amorphous SiO2/HfO2 with an oxide layer of 50% Po and 50% U / ML-r²SCAN (remark: a learned potential made the glass; this method failed a lab check; the HfO2 is largely crystalline) / Vt shift: -0.685 V
amorphous SiO2/HfO2 with an oxide layer of 50% In and 50% Ce / ML-r²SCAN (remark: a learned potential made the glass; this method failed a lab check; the HfO2 is largely crystalline) / Vt shift: -0.342 V
amorphous SiO2/HfO2 with an oxide layer of 75% Ca and 25% Gd / ML-r²SCAN (remark: a learned potential made the glass; this method failed a lab check; the HfO2 is largely crystalline) / Vt shift: -0.781 V
amorphous SiO2/HfO2 with an oxide layer of Ce / ML-r²SCAN (remark: a learned potential made the glass; this method failed a lab check; the HfO2 is largely crystalline) / Vt shift: -0.486 V
amorphous SiO2/HfO2 interface modified by an oxide layer of 50 at.% V and 50 at.% Sn on a cation basis / ML-r²SCAN (remark: a learned potential made the glass; this method failed a lab check; the HfO2 is largely crystalline) / Vt shift: -0.136 V
amorphous SiO2/HfO2 interface modified by an oxide layer of 50 at.% La and 50 at.% Mo on a cation basis / ML-r²SCAN (remark: a learned potential made the glass; this method failed a lab check; the HfO2 is largely crystalline) / Vt shift: -0.442 V
amorphous SiO2/HfO2 interface modified by an oxide layer of 75 at.% In and 25 at.% Bi on a cation basis / ML-r²SCAN (remark: a learned potential made the glass; this method failed a lab check; the HfO2 is largely crystalline) / Vt shift: -0.348 V
amorphous SiO2/HfO2 with an oxide layer of Ti / ML-r²SCAN (remark: a learned potential made the glass; this method failed a lab check; the HfO2 is largely crystalline) / Vt shift: -0.090 V
amorphous SiO2/HfO2 with a dipole layer of Sr oxide (10.9×10¹⁴ cations/cm²) / ML-r²SCAN (remark: a learned potential made the glass; this method failed a lab check; the HfO2 is largely crystalline) / Vt shift: -1.148 V
amorphous SiO2/HfO2 interface modified by an oxide layer of 75 at.% Ba and 25 at.% Zr on a cation basis / ML-r²SCAN (remark: a learned potential made the glass; this method failed a lab check; the HfO2 is largely crystalline) / Vt shift: -1.134 V
amorphous SiO2/HfO2 interface modified by an oxide layer of 50 at.% Ce and 50 at.% Sr on a cation basis / ML-r²SCAN (remark: a learned potential made the glass; this method failed a lab check; the HfO2 is largely crystalline) / Vt shift: -0.732 V
amorphous SiO2/HfO2 interface modified by an oxide layer of 75 at.% Zr and 25 at.% Ta on a cation basis / ML-r²SCAN (remark: a learned potential made the glass; this method failed a lab check; the HfO2 is largely crystalline) / Vt shift: -0.100 V
amorphous SiO2/HfO2 with an oxide layer of Rb, at 10.9×10¹⁴ cations/cm² / ML-r²SCAN (remark: a learned potential made the glass; this method failed a lab check; the HfO2 is largely crystalline) / Vt shift: -2.192 V
amorphous SiO2/HfO2 interface modified by an oxide layer of 75 at.% Gd and 25 at.% Pr on a cation basis / ML-r²SCAN (remark: a learned potential made the glass; this method failed a lab check; the HfO2 is largely crystalline) / Vt shift: -0.496 V
amorphous SiO2/HfO2 interface modified by an oxide layer of 50 at.% Eu and 50 at.% Nb on a cation basis / ML-r²SCAN (remark: a learned potential made the glass; this method failed a lab check; the HfO2 is largely crystalline) / Vt shift: -0.236 V
amorphous SiO2/HfO2 with an oxide layer of 50% Be and 50% Tc / ML-r²SCAN (remark: a learned potential made the glass; this method failed a lab check; the HfO2 is largely crystalline) / Vt shift: -0.084 V
amorphous SiO2/HfO2 interface modified by an oxide layer of 50 at.% Lu and 50 at.% W on a cation basis / ML-r²SCAN (remark: a learned potential made the glass; this method failed a lab check; the HfO2 is largely crystalline) / Vt shift: -0.099 V
amorphous SiO2/HfO2 interface modified by an oxide layer of 75 at.% Na and 25 at.% W on a cation basis / ML-r²SCAN (remark: a learned potential made the glass; this method failed a lab check; the HfO2 is largely crystalline) / Vt shift: -1.351 V
amorphous SiO2/HfO2 with an oxide layer of 50% Al and 50% Ge / ML-r²SCAN (remark: a learned potential made the glass; this method failed a lab check; the HfO2 is largely crystalline) / Vt shift: 0.121 V
amorphous SiO2/HfO2 with an oxide layer of 75% Ba and 25% In / ML-r²SCAN (remark: a learned potential made the glass; this method failed a lab check; the HfO2 is largely crystalline) / Vt shift: -1.149 V
a-SiO2/(Ra,Zr)Ox/a-HfO2 (interlayer with Ra:Zr = 50:50 and 10.9×10¹⁴ cations cm⁻²) / ML-r²SCAN (remark: a learned potential made the glass; this method failed a lab check; the HfO2 is largely crystalline) / Vt shift: -0.739 V
amorphous SiO2/HfO2 with a dipole layer of B oxide (10.9×10¹⁴ cations/cm²) / ML-r²SCAN (remark: a learned potential made the glass; this method failed a lab check; the HfO2 is largely crystalline) / Vt shift: -0.140 V
amorphous SiO2/HfO2 interface modified by an oxide layer of 75 at.% Nb and 25 at.% Be on a cation basis / ML-r²SCAN (remark: a learned potential made the glass; this method failed a lab check; the HfO2 is largely crystalline) / Vt shift: -0.119 V
amorphous SiO2/HfO2 interface modified by an oxide layer of 50 at.% Y and 50 at.% Zr on a cation basis / ML-r²SCAN (remark: a learned potential made the glass; this method failed a lab check; the HfO2 is largely crystalline) / Vt shift: -0.230 V
amorphous SiO2/HfO2 interface modified by an oxide layer of 75 at.% Nd and 25 at.% Mg on a cation basis / ML-r²SCAN (remark: a learned potential made the glass; this method failed a lab check; the HfO2 is largely crystalline) / Vt shift: -0.543 V
amorphous SiO2/HfO2 interface modified by an oxide layer of 50 at.% In and 50 at.% Pm on a cation basis / ML-r²SCAN (remark: a learned potential made the glass; this method failed a lab check; the HfO2 is largely crystalline) / Vt shift: -0.360 V
amorphous SiO2/HfO2 interface modified by an oxide layer of 50 at.% La and 50 at.% Ta on a cation basis / ML-r²SCAN (remark: a learned potential made the glass; this method failed a lab check; the HfO2 is largely crystalline) / Vt shift: -0.363 V
amorphous SiO2/HfO2 interface modified by an oxide layer of 75 at.% Rb and 25 at.% Be on a cation basis / ML-r²SCAN (remark: a learned potential made the glass; this method failed a lab check; the HfO2 is largely crystalline) / Vt shift: -1.804 V
amorphous SiO2/HfO2 with an oxide layer of 50% Eu and 50% Ra / ML-r²SCAN (remark: a learned potential made the glass; this method failed a lab check; the HfO2 is largely crystalline) / Vt shift: -0.863 V
amorphous SiO2/HfO2 interface modified by an oxide layer of 75 at.% Ce and 25 at.% Ge on a cation basis / ML-r²SCAN (remark: a learned potential made the glass; this method failed a lab check; the HfO2 is largely crystalline) / Vt shift: -0.467 V
amorphous SiO2/HfO2 interface modified by an oxide layer of 75 at.% Ac and 25 at.% Ho on a cation basis / ML-r²SCAN (remark: a learned potential made the glass; this method failed a lab check; the HfO2 is largely crystalline) / Vt shift: -0.538 V
amorphous SiO2/HfO2 interface modified by an oxide layer of 75 at.% Po and 25 at.% Sr on a cation basis / ML-r²SCAN (remark: a learned potential made the glass; this method failed a lab check; the HfO2 is largely crystalline) / Vt shift: -0.943 V